Note: every value here is a machine-learned estimate of the named method's result; none was calculated or measured. Some random noise has been added.

In the case of interstitial Mo next to interstitial Nb in h-BN (P63/mmc), the complex binding energy (neutral defects, > 0 is attractive) from ML-DFT-HSE06 is 2.32 eV.
For a pair made of a W interstitial defect and a S substitutional on O (W_i–S_O) in theta-Al2O3, the binding energy (positive if they attract) (between neutral defects) at the ML-DFT-HSE06 level of theory is 0.0 eV.
Based on ML-DFT-HSE06, the binding energy (positive if they attract) (between neutral defects) for F at the Te position complexed with an interstitial Co atom in ZnTe is estimated at about 0.75 eV.
We report the ML-DFT-HSE06 binding energy (positive if they attract) (between neutral defects) for Hf on Be's site next to P on O's site in wurtzite BeO (P63mc) as 5.24 eV.
For the association energy (positive means attraction) for neutral pair from neutral constituents for the complex formed by Ta at the Zr position and Pd in an interstitial position in monoclinic ZrO2 (P21/c), the ML-DFT-HSE06 value is 0.5 eV.
According to ML-DFT-HSE06, the E_bind for neutral pair from neutral constituents (positive if bound) for the complex formed by an Ag substitutional on Hf and interstitial vanadium in HfO2 (Pca21) equals about 6.7 eV.
